Please note that all values here are machine-learned estimates of the indicated method's results, not actual calculations or measurements. Some random noise has been added.

Modelling the 1NN complex of a single In atom replacing Ge with a single Ta atom replacing Ge in germanium with ML-predicted HSE06, one finds that the binding energy (neutral pair relative to its separate neutral parts, positive if bound) is 0.36 eV.
ML-predicted HSE06 pair binding energy (energy of the isolated neutral defects minus that of the neutral pair) for the 1NN complex of a single Fe atom replacing Si with substitutional Co in Si (Fd-3m): 0.8 eV.
[ML-predicted HSE06] The interstitial detachment energy (cost of moving the added interstitial far from the cluster, all species neutral) for an interstitial Ag atom added to a vacant site bordered by three S in substitutional positions in silicon is about 2.88 eV.
Applied to the 1NN complex of Sn occupying one Si site with the Cd_Ge substitutional defect in SiGe, ordered as zinc blende (the real alloy is random), ML-predicted HSE06 gives the complex binding energy (sum of the two neutral formation energies minus that of the neutral pair) as about 0.4 eV.
ML-predicted HSE06 pair binding energy (energy of the isolated neutral defects minus that of the neutral pair) for Ca at a site normally held by Si as a nearest neighbour of one Se atom in place of a host Si atom in Si: 2.9 eV.
Property: overall cluster binding energy (all species neutral, positive when more stable than the fully separated parts); system: a vacant site bordered by two Al and two As in substitutional positions in germanium; ML-predicted HSE06 value: 3.9 eV.
